Surrogate-model predictions

With ML-predicted hybrid DFT (HSE06), we obtain for a defect pair of N at the O position and Te at the O position in α-quartz silicon(IV) oxide in P3221 (remark: shallow levels aren't counted) a charge-state transition level (1+/0) referenced to the VBM of 3.2 eV.

Calculations on a defect pair of K at the Ga position and a N interstitial in GaSb (gallium(III) antimonide) with ML-estimated hybrid DFT (HSE06) (remark: shallow levels aren't counted) yield a charge-state transition level (0/1-) referenced to the VBM of 0.11 eV.

With ML-estimated hybrid DFT (HSE06), we obtain for a defect pair of a Fe interstitial and interstitial Si in Si (elemental silicon) (remark: shallow levels aren't counted) a charge-state transition level (2+/1+) referenced to the VBM of 0.15 eV.

With estimated hybrid DFT (HSE06), we obtain for a defect pair of a F interstitial and a Li interstitial in GaN (gallium mononitride) (remark: shallow levels aren't counted) a charge-state transition level (2+/0) referenced to the VBM of 0.28 eV.

Calculations on a defect pair of Cu at the Ga position and a K interstitial in GaAs (gallium monoarsenide) with surrogate hybrid DFT (HSE06) (remark: shallow levels aren't counted) yield a charge-state transition level (0/1-) referenced to the VBM of 0.18 eV.

With ML-hybrid DFT (HSE06), we obtain for a defect pair of Lu at the Hf position and a F interstitial in o-hafnium(IV) oxide in Pca21 (remark: shallow levels aren't counted) a charge-state transition level (0/1-) referenced to the VBM of 1.09 eV.

Calculations on a defect pair of C at the O position and the Ge vacancy in argutite (germanium(IV) oxide) with estimated hybrid DFT (HSE06) (remark: shallow levels aren't counted) yield a charge-state transition level (4+/2+) referenced to the VBM of 1.02 eV.

Calculations on a defect pair of As at the C position and N at the C position in 4H-carborundum with estimated hybrid DFT (HSE06) (remark: shallow levels aren't counted) yield a charge-state transition level (2+/0) referenced to the VBM of 2.73 eV.